ML-r2SCAN with HSE06 band edges gives an arsenic-on-indium antisite defect (As(In)) in cubic In4AsP3 (P-43m) (remark: further charges may be stable) a transition level ε(0/-) measured from the VBM of 1.51 eV.
ML-r2SCAN predicts that Cs2WO3 (R-3c) has a heat of formation of -1.91 eV per atom.
ML-r2SCAN predicts that crystalline Ni3W/amorphous Al2O3 (remark: a learned potential made the glass) has a W_sep (unrelaxed) of 2.03 J/m².
ML-r2SCAN gives crystalline Ti3Mo on amorphous ZrO2 with 4.5 O/nm² between them (remark: a learned potential made the glass; this method failed a lab check) an effective work function (EWF) of 3.60 eV.
ML-r2SCAN gives a (101)-oriented surface of orthorhombic Zn2NiMg2 (Ibam) a workfunction of 3.94 eV.
ML-HSE06, on the structure from r2SCAN+rVV10 gives orthorhombic TiNaRbSO2 (Cmcm) an optical dielectric constant ε_∞ calculated with HSE06 of 3.48.
ML-r2SCAN gives a (11-1)-oriented surface of monoclinic TiPtF6 (C2/m) (from the bulk band edges) a valence band maximum below the vacuum level of 7.64 eV.
ML-r2SCAN+rVV10 with HSE06 band edges predicts that P63/mcm Ti5Si3(10-10) on R3m InSe(0001) (remark: this method failed a lab check) has a Schottky barrier to the conduction band of 0.69 eV.